Compound, Space group, Method, G-modulus [GPa]
Al1 Cu1 Mo1 Rh1, No. 71, ML-r2SCAN, 89